largely disordered ZrTa/HfO<sub>2</sub> by ML-r²SCAN (remark: a learned potential made the glass) -> unrelaxed work of adhesion 3.83 J/m^2
ZnIr on amorphous Al2O3 by ML-r²SCAN (remark: a learned potential made the glass) -> unrelaxed work of adhesion 1.20 J/m^2
NiSi<sub>3</sub>/Al<sub>2</sub>O<sub>3</sub>, with 2 O/nm² at the interface by ML-r²SCAN (remark: a learned potential made the glass) -> unrelaxed work of adhesion 2.17 J/m^2
Hf3Zr on amorphous ZrO2 by ML-r²SCAN (remark: a learned potential made the glass) -> unrelaxed work of adhesion 4.36 J/m^2
Tl<sub>3</sub>Fe/SiO<sub>2</sub> by ML-r²SCAN (remark: a learned potential made the glass) -> unrelaxed work of adhesion 0.10 J/m^2
AuCo/Al<sub>2</sub>O<sub>3</sub>, with 2 O/nm² at the interface by ML-r²SCAN (remark: a learned potential made the glass) -> unrelaxed work of adhesion 1.40 J/m^2
largely disordered LaTc/SiO<sub>2</sub> by ML-r²SCAN (remark: a learned potential made the glass) -> unrelaxed work of adhesion 2.82 J/m^2
crystalline Tc3Ta on amorphous HfO2 with 2 O/nm² between them by ML-r²SCAN (remark: a learned potential made the glass) -> unrelaxed work of adhesion 2.82 J/m^2
crystalline Mo<sub>3</sub>TiN<sub>4</sub>/Al<sub>2</sub>O<sub>3</sub> by ML-r²SCAN (remark: a learned potential made the glass) -> unrelaxed work of adhesion 1.44 J/m^2
Sb<sub>3</sub>Pd/ZrO<sub>2</sub>, with 4.5 O/nm² at the interface by ML-r²SCAN (remark: a learned potential made the glass) -> unrelaxed work of adhesion 2.12 J/m^2
crystalline AlRh on amorphous SiO2 by ML-r²SCAN (remark: a learned potential made the glass) -> unrelaxed work of adhesion 0.79 J/m^2
crystalline Zr3PtN4 on amorphous Al2O3 by ML-r²SCAN (remark: a learned potential made the glass) -> unrelaxed work of adhesion 1.77 J/m^2